Surrogate-model predictions

crystal & symmetry & system & method & remark & result \\
\hline
beta-Si$_{3}$N$_{4}$ & - & defect pair of N-site C and Si-site Zr & estimated HSE & shallow levels aren't counted & ε(+/0) − E$_{v}$ 1.27 eV \\
4H-SiC & P6$_{3}$mc, hexagonal & defect pair of Si-site Mg and antisite Si on the C sublattice & ML-estimated HSE & shallow levels aren't counted & ε(-/2-) − E$_{v}$ 2.17 eV \\
diamond cubic Si & - & defect pair of substitutional P and a Fe interstitial defect & ML-predicted HSE & shallow levels aren't counted & ε(2+/+) − E$_{v}$ 0.28 eV \\
beta-Ga$_{2}$O$_{3}$ & - & defect pair of Ga-site Fe and O-site Si & ML-predicted HSE & shallow levels aren't counted & ε(0/-) − E$_{v}$ 3.37 eV \\
InGaZnO$_{4}$ & P2/m, monoclinic & defect pair of In-site Li and In-site P, modeled as an ordered alloy & ML-estimated HSE & shallow levels aren't counted & ε(+/0) − E$_{v}$ 0.65 eV \\
α-quartz GeO$_{2}$ & - & defect pair of Ge-site Nb and O-site Si & surrogate HSE & shallow levels aren't counted & ε(0/-) − E$_{v}$ 4.06 eV \\
wurtzite ZnO & P6$_{3}$mc, hexagonal & defect pair of a Fe interstitial defect and a Ni interstitial defect & ML-predicted HSE & shallow levels aren't counted & ε(3+/2+) − E$_{v}$ 0.63 eV \\
monoclinic HfO2 & P21/c & Se on O's site next to Ti on Hf's site & ML-predicted HSE & shallow levels aren't counted & ε(2+/0) − E$_{v}$ 1.88 eV \\